Machine-learning estimates, not calculations

When vacancy-assisted diffusion of substitutional lutetium on zirconium sites in monoclinic ZrO2 (q=-5) is calculated with ML-estimated DFT-HSE06, the migration barrier is 2.67 eV. We ran ML-predicted DFT-HSE06 on a copper substitutional on hafnium paired with a fluorine substitutional on oxygen (CuHf–FO) in HfO2 (Pca2_1) (remark: shallow levels aren't counted) and found that its (−/2−) charge transition level above the VBM is 2.61 eV.